Surrogate-model predictions

| Formula | System | Functional | Migration barrier [eV] |
|---|---|---|---|
| monoclinic zirconia | diffusion of interstitial vanadium, +1 charge state | estimated r²SCAN | 2.66 |
| zincblende zinc telluride | diffusion of interstitial N, +1 charge state | ML-estimated r²SCAN | 0.79 |